Learned estimates of DFT results:

Task: estimate the ML-r²SCAN+U result for LiFeSe2 (Fd-3m).
Answer: formation energy per atom -0.72 eV atom⁻¹